The following values are all machine-learning estimates of the named functional's results, rather than calculations or measurements. Some random noise has been added.

If you need the pair stabilization energy (energy saved by combining two neutral defects into a neutral complex) for the nearest-neighbour configuration of substitutional Te on the Ge site and an interstitial Hf atom in germanium, estimated HSE06 gives 0.99 eV.
According to estimated HSE06, the association energy (energy released on pairing, with all species neutral) for N at a site normally held by Ge in the first coordination shell of the La-on-Ge substitution in SiGe equals 3.0 eV.
Result for the defect in silicon made by adding one Mn atom in an interstitial position to the Ge4V cluster (remark: all defects neutral), estimated HSE06 level, stepwise interstitial binding energy: 3.3 eV.
The estimated HSE06 value of the pair binding strength (energy by which the neutral pair lies below its separate neutral constituents) for an extra Ag atom between lattice sites and substitutional Sn in adjacent positions in the germanium lattice is 0.45 eV.
Checked the estimated HSE06 binding energy (drop in energy from two distant neutral defects to one neutral pair) for a complex of an extra Na atom between lattice sites and the Fe_i defect at nearest-neighbour separation in Ge (Fd-3m) and got about 1.1 eV.
At the estimated HSE06 level, the binding energy (drop in energy from two distant neutral defects to one neutral pair) for Ru on the Ge sublattice paired with a substitutional As atom at nearest-neighbour distance in germanium is 1.1 eV.
Checked the estimated HSE06 neutral-state binding energy for a complex of one Cr atom in place of a host Si atom and one Sn atom in place of a host Ge atom at nearest-neighbour separation in SiGe, ordered as zinc blende (the real alloy is random) and got 0.1 eV.
Estimated HSE06 interstitial detachment energy (cost of moving the added interstitial far from the cluster, all species neutral) for silicon containing the Mo interstitial attached to the vacancy-centred Ge2V cluster: about 3.2 eV.
Estimated HSE06 binding energy (energy released when two neutral defects form a neutral pair) for the nearest-neighbour pair of Na at an interstitial site and the Bi_Si substitutional defect in silicon: about 0.25 eV.
Next is the Cd_Ge substitutional defect and the Co_Ge substitutional defect on neighbouring sites in germanium (remark: all defects neutral), where estimated HSE06 puts the defect-pair binding energy at about 0.6 eV.
Applied to a monovacancy with three Se substituted in its first shell in Ge (Fd-3m) after capturing the Zr interstitial, estimated HSE06 gives the incremental binding energy (separate cluster and interstitial minus the combined complex, all neutral) as 2.6 eV.
For the defect in Si made by adding the Nb interstitial to a monovacancy with one In substituted in its first shell, the estimated HSE06 trap binding energy (last interstitial only, all species neutral, positive if trapped) is 2.6 eV.
We consider Ge containing the Fe_i defect attached to a monovacancy with four S substituted in its first shell (remark: all defects neutral), for which the estimated HSE06 interstitial-to-cluster binding energy is 1.85 eV.
For Hf at a site normally held by Ge paired with a substitutional Al atom at nearest-neighbour distance in Ge, the estimated HSE06 binding energy (neutral pair relative to its separate neutral parts, positive if bound) is about -0.24 eV.
